Crystal & Space group & System & Functional & Remark & Result \\
\hline
monoclinic Na$_2$CdSiO$_4$ & Pc, #7 & - & ML-HSE06 & without LO-TO splitting & maximum zone-center phonon frequency (no LO-TO splitting) 927 1/cm \\
ZrAgRuRh & F-43m & - & ML-r²SCAN & - & bulk modulus K 186 GPa \\
In$_x$Ga$_{1-x}$As (x = 0.625)/InAs$_{1-x}$P$_x$ (x = 0.3125) heterostructure, pseudomorphic on InP(001) & - & - & ML-HSE06 with spin–orbit coupling & this method failed a lab check & band offset VBM(In$_{0.625}$Ga$_{0.375}$As) − VBM(InAs$_{0.6875}$P$_{0.3125}$) 0.04 eV \\
La(001) bonded to B-terminated VB$_2$(0001) & - & - & ML-r²SCAN+rVV10 & this method failed a lab check & work of separation W$_{sep}$ 3.99 J/m2 \\
monoclinic Al$_9$Cu$_3$Si$_9$TeO$_{35}$ & P2$_1$, #4 & (001) surface plane & ML-r²SCAN & - & surface energy σ 0.98 J/m2 \\
melt-quenched amorphous Si–Al–O–N (19.6 at.% Si, 18.9 at.% Al, 49.2 at.% O and 12.3 at.% N) & - & - & ML-r²SCAN & a learned potential made the glass & formation energy E$_f$ -2.57 eV atom⁻¹ \\
Y3Mg3Mo2N5 & P321 & - & ML-r²SCAN & - & formation energy per atom -1.12 eV atom⁻¹ \\
rhombohedral Sr$_2$N$_3$Ni & R$\bar{3}$m, #166 & - & ML-r²SCAN+rVV10 & - & modulus of rigidity (G) 39.9 GPa \\
triclinic Rb$_3$Ba$_2$NaAs$_4$O$_{14}$ & P$\bar{1}$, #2 & - & ML-HSE06 & - & estimated E$_{gap}$ 5.66 eV \\
monoclinic SrCoTaO$_5$ & C2/c, #15 & - & ML-HSE06 & - & estimated E$_{gap}$ 2.99 eV \\
monoclinic V$_2$SnSe$_3$ & Cc, #9 & (010) surface plane & ML-r²SCAN+rVV10 & - & surface energy σ 0.61 J/m2 \\
film of CaWO$_4$(101) on Ca$_3$GeO(121), lattice match 3 & - & - & ML-r²SCAN+rVV10 with HSE06 band edges & - & band offset VBM(CaWO$_4$) − VBM(Ca$_3$GeO) -5.49 eV \\
hydrogen in platinum at 600 K & - & - & ML-r²SCAN & - & Gibbs free energy of grain boundary segregation -0.14 eV \\
film of BaMg$_2$Bi$_2$(0001) on Na$_2$S(111) & - & - & ML-r²SCAN+rVV10 with HSE06 band edges & - & band offset VBM(BaMg$_2$Bi$_2$) − VBM(Na$_2$S) 2.80 eV \\
Sr3Si2Au2F20 & P4/nnc & - & ML-r²SCAN+rVV10 & - & formation energy per atom -3.10 eV atom⁻¹ \\
rhombohedral Pb$_2$ScPaSe$_6$ & R3, #146 & - & ML-r²SCAN+rVV10 & - & electron effective mass m* 18.7 mₑ \\